Surrogate-model predictions

{"compound": "Im-3m Cr(110) on P-4m2 HgCdTe2(100) [zincblende (110)]", "method": "ML-r²SCAN+rVV10", "remark": "this method failed a lab check: work of separation", "ideal work of separation [J/m²]": 1.95}
{"compound": "dicobalt boride (110)/lithium(110) interface", "method": "ML-r²SCAN+rVV10", "ideal work of separation [J/m²]": 2.63}
{"compound": "potassium(110)/lithium niobate (11−20)", "method": "ML-r²SCAN+rVV10", "remark": "this method failed a lab check: a work of adhesion's change between two substrates", "ideal work of separation [J/m²]": 0.91}
{"compound": "Pm-3m TbZn(111) on P-3m1 Er2O2Se(0001)", "method": "ML-r²SCAN+rVV10", "remark": "this method failed a lab check: work of separation", "ideal work of separation [J/m²]": 1.84}
{"compound": "beryllium(0001)/CaCd2As2(10-11) interface", "method": "ML-r²SCAN+rVV10", "remark": "this method failed a lab check: work of separation", "ideal work of separation [J/m²]": 0.9}
{"compound": "AlTi4N3(0001)/YAg(110) interface", "method": "ML-r²SCAN+rVV10", "ideal work of separation [J/m²]": 2.98}
{"compound": "BaMg2Bi2(0001)/Ca3BN3(110) interface", "method": "ML-r²SCAN+rVV10", "ideal work of separation [J/m²]": 1.44}
{"compound": "P63/mmc Hf(0001) on Fm-3m SrS(100)", "method": "ML-r²SCAN+rVV10", "remark": "this method failed a lab check: work of separation", "ideal work of separation [J/m²]": 1.11}
{"compound": "nickel arsenide (10-11)/Ru2Si(001) interface", "method": "ML-r²SCAN+rVV10", "ideal work of separation [J/m²]": 2.99}
{"compound": "InGaO3(10-12)/AgCd2GaS4(100) interface", "method": "ML-r²SCAN+rVV10", "ideal work of separation [J/m²]": 1.19}
{"compound": "dihafnium silicide (001)/sodium fluoride (100) interface", "method": "ML-r²SCAN+rVV10", "remark": "this method failed a lab check: work of separation", "ideal work of separation [J/m²]": 0.77}
{"compound": "Zr(0001) on Ta-ended Ta2B(001) (CuAl2 structure)", "method": "ML-r²SCAN+rVV10", "remark": "this method has passed no lab check, and failed one on pairs that react", "ideal work of separation [J/m²]": 4.02}
{"compound": "Fm-3m Cs2SnCl6(100) on P21/c La2SiO5(100)", "method": "ML-r²SCAN+rVV10", "ideal work of separation [J/m²]": 0.35}
{"compound": "tantalum hemicarbide (0001)/protactinium(110) interface", "method": "ML-r²SCAN+rVV10", "ideal work of separation [J/m²]": 4.62}
{"compound": "Hf2Ge(112)/Ca2Pt3O8(0001) interface", "method": "ML-r²SCAN+rVV10", "remark": "this method failed a lab check: work of separation", "ideal work of separation [J/m²]": 4.12}
{"compound": "CuAl(10-1)/copper aluminum disulfide (110) interface", "method": "ML-r²SCAN+rVV10", "remark": "this method failed a lab check: work of separation", "ideal work of separation [J/m²]": 1.03}
{"compound": "zirconium(0001)/indium phosphate (112) interface", "method": "ML-r²SCAN+rVV10", "remark": "this method failed a lab check: work of separation", "ideal work of separation [J/m²]": 3.15}
{"compound": "trinickel boride (001)/calcium oxide (100) interface", "method": "ML-r²SCAN+rVV10", "remark": "this method failed a lab check: work of separation", "ideal work of separation [J/m²]": 1.6}
{"compound": "iron platinum (100)/Sr2ZnN2(001) interface", "method": "ML-r²SCAN+rVV10", "remark": "this method failed a lab check: work of separation", "ideal work of separation [J/m²]": 1.44}
{"compound": "palladium monogermanide (011)/indium monosulfide (010) interface", "method": "ML-r²SCAN+rVV10", "remark": "this method failed a lab check: work of separation", "ideal work of separation [J/m²]": 1.05}
{"compound": "tin dioxide (110)/YNiSb(110) interface", "method": "ML-r²SCAN+rVV10", "ideal work of separation [J/m²]": 1.77}
{"compound": "palladium(100)/LiGa(100) interface", "method": "ML-r²SCAN+rVV10", "ideal work of separation [J/m²]": 3.65}
{"compound": "trinickel boride (010)/sodium bifluoride (01-12) interface", "method": "ML-r²SCAN+rVV10", "remark": "this method failed a lab check: work of separation", "ideal work of separation [J/m²]": 0.62}
{"compound": "Pm-3m LaSn3(111) on Fm-3m Al(111)", "method": "ML-r²SCAN+rVV10", "ideal work of separation [J/m²]": 1.36}